# Neural-network predictions for materials that may not exist

Calculations on the (303̄1) face of hexagonal NbSn₃ (P6₃/mmc) with ML-r2SCAN meta-GGA yield a work function of 4.3 eV. With ML-r2SCAN and r2SCAN+rVV10, we obtain for HgZn2Te3 (Cmc21) a static k value of 13. With ML-r2SCAN meta-GGA, we obtain for IrNi on an a-ZrO₂ substrate (remark: a learned potential made the glass; this method failed a lab check) an EWF of 4.6 eV. With ML-r2SCAN meta-GGA, we obtain for tetragonal Th₂Rh₂Ni₄P (I4/mmm) an enthalpy of formation of -0.7 eV per atom. Calculations on trigonal OLaPd₂P₂ (P3̄m1) with ML-r2SCAN meta-GGA yield an enthalpy of formation of -1.4 eV per atom. With ML-r2SCAN+rVV10, we obtain for a dilute Ir impurity in hexagonal carbon (P6₃/mmc) a solution energy relative to the elemental solute of 5.6 eV. Calculations on the (100) surface of C16H15NO2 (P-1) with ML-r2SCAN meta-GGA yield an IP of 5.2 eV. With ML-r2SCAN+rVV10 with HSE06 band edges, we obtain for a perovskite PrScO₃ (101)/cubic CsF (100) stack (remark: 4f levels left out) a band offset VBM(PrScO₃) − VBM(CsF) of 2.7 eV. With ML-r2SCAN+rVV10, we obtain for orthorhombic Ba₄HfTe₃ (Cmmm) a G-modulus of 15 GPa. With ML-r2SCAN meta-GGA, we obtain for the a-SiO₂/a-HfO₂ heterostructure with a ternary oxide interlayer of 50 cation% P and 50 cation% Mg (remark: a learned potential made the glass; this method failed a lab check; the HfO2 is largely crystalline) a threshold-voltage change (ΔVTH) of -0.33 V. With ML-r2SCAN+rVV10 with HSE06 band edges, we obtain for a TiO₂ (100) [P4₂/mnm]/hexagonal CuScO₂ (112̄0) stack a band offset VBM(TiO₂) − VBM(CuScO₂) of -1.7 eV. Calculations on orthorhombic CeH₂CO₅ (Pmmm) with ML-HSE06 hybrid DFT yield a predicted bandgap energy of 2.9 eV. With ML-HSE06 hybrid DFT, we obtain for tetragonal Sr₅Al₃F₁₉ (I4/m) an electronic dielectric constant of 2.1. Calculations on AgAlPtSe4 (I-4) with ML-r2SCAN and r2SCAN+rVV10 yield an electronic dielectric constant of 11. With ML-r2SCAN meta-GGA, we obtain for the (103) face of orthorhombic PtGe₃O₈ (Immm) a surface formation energy of 1.4 J/m^2. Calculations on amorphous Sn–Ge–Te–Se (8 at.% Sn, 34 at.% Ge, 36 at.% Te and 22 at.% Se) with ML-r2SCAN+rVV10 (remark: a learned potential made the glass) yield a Young's modulus E of 25 GPa. With ML-HSE06 hybrid DFT, we obtain for tetragonal MnInMoO₆ (P4₂nm) an electronic dielectric constant of 6.4. Calculations on Al0.6875Ga0.3125As/In0.5625Al0.4375As0.0625P0.9375 on GaAs(001) with ML-HSE06+SOC (remark: this method failed a lab check) yield a band offset CBM(In₀.₅₆₂₅Al₀.₄₃₇₅As₀.₀₆₂₅P₀.₉₃₇₅) − CBM(Al₀.₆₈₇₅Ga₀.₃₁₂₅As) of -0.1 eV. With ML-r2SCAN+rVV10, we obtain for amorphous In₀.₄₂Zn₀.₄₁Si₀.₁₇Ox (remark: a learned potential made the glass) a density of 5.6 g/cm³. With ML-r2SCAN+rVV10, we obtain for CsRbMgF4 (P212121) an electron band mass of 0.5 m₀. With ML-HSE06 hybrid DFT, we obtain for La2Sc3AlNi13Ir2 (F-43m) a predicted bandgap energy of 0.0 eV. With an ML model of a dielectric-dependent hybrid+SOC, we obtain for Sr0.5Pb0.5Zr0.75Ti0.25O3/LaGa0.25Sc0.75O3 on PbSnO3(001) (remark: this method failed a lab check) a band offset VBM(Sr₀.₅Pb₀.₅Zr₀.₇₅Ti₀.₂₅O₃) − VBM(LaGa₀.₂₅Sc₀.₇₅O₃) of 0.9 eV. Calculations on trigonal Bi₂₄Ir₃Pd₄Rh (P3̄1m) with ML-r2SCAN meta-GGA yield a G-modulus of 31 GPa. With ML-r2SCAN meta-GGA, we obtain for the (101̄1) face of hexagonal TiBeNi (P6₃/mmc) a work function of 4.0 eV. With ML-r2SCAN+rVV10, we obtain for orthorhombic Lu₂HfSnS₆ (Pmc2₁) an enthalpy of formation of -1.8 eV per atom. With ML-r2SCANh, we obtain for tetragonal Mg₁₆TiSn₁₅P₃₂ (I4̄) an enthalpy of formation of -0.4 eV per atom. Calculations on a dilute Te solute in Nb (Fm-3m) with ML-r2SCAN meta-GGA yield a solution energy relative to the elemental solute of -0.6 eV. Calculations on NbIr3 on O-terminated diamond(001) with ML-r2SCAN with HSE06 band edges (remark: this method failed a lab check) yield an electron barrier height of 3.5 eV. With ML-r2SCAN meta-GGA, we obtain for monoclinic Ba₆Hf₄Ge₂O₃ (C2/m) a r2SCAN plasma frequency of 1.8 eV. With ML-r2SCAN+rVV10, we obtain for Sb3S4Cl (Cc) a hole effective mass of 1.8 m₀. With ML-r2SCAN+rVV10, we obtain for the (312̄) face of monoclinic PtSn₂ (C2/m) a surface formation energy of 0.9 J/m^2. With ML-DFT (PBEsol), we obtain for Cr6Ni2Sn2Pt3Rh27 (P-1) a G-modulus of 136 GPa.